Throughout this document, values are a machine-learned model's estimates of what the named functional would produce, not calculations or measurements. Some random noise has been added.

For the W-on-Al substitution and an interstitial Hf atom side by side in zinc-blende AlAs, the pair stabilization energy (energy saved by combining two neutral defects into a neutral complex) expected from ML-estimated HSE06 is 1.1 eV.
The entry for a pair of adjacent defects in monolayer MoSe2 comprising the Bi-on-Mo substitution and one Ag atom in place of a host Mo atom records the ML-estimated HSE06 neutral-pair binding energy (positive when the pair is more stable than its separate neutral parts) as 1.19 eV.
Using ML-estimated HSE06, we find that the binding energy (separated minus paired, all defects neutral) for F substituting for O with a single Cl atom replacing O as its nearest neighbour in In2O3 is about 0.2 eV.
The ML-estimated HSE06 result for the neutral binding energy (referenced to the two isolated neutral defects, positive if pairing is favoured) of the first-neighbour pair formed by interstitial B and substitutional C on the Te site in CdTe is about 4.6 eV.
Using ML-estimated HSE06, we find that the neutral-pair binding energy for the nearest-neighbour configuration of the F_O substitutional defect and substitutional P on the O site in crystalline InGaZnO4, with Ga and Zn ordered in rows is 1.5 eV.
